Learned estimates of DFT results for real and hypothetical materials (not calculations).

NaCu3I8 (R-3m)
functional: ML-r2SCAN meta-GGA
MFA critical temperature T_c: 82 K

CaPtZn₆ (P4/mmm, no. 123)
functional: ML-r2SCAN meta-GGA
CIELAB lightness: 91.4

Au2AgGa (Pmma)
functional: ML-r2SCAN meta-GGA
phonon contribution to the Helmholtz free energy (T = 200 K): -26.2 meV per atom

HfAl₃Tl₃Se₇ (Pmm2, no. 25)
functional: ML-HSEsol
V/N: 26.9 Å³/atom